# Estimates from a network trained on simulations for real and hypothetical materials (not simulated directly)

When the interface between AuSb₂ and Ge(111) is calculated with ML-r²SCAN, the interface energy is 0.5 J/m².
We ran ML-r²SCAN on the interface between LaRu₂ and β-Ga₂O₃(100) and found that its interface energy is -3.2 J/m².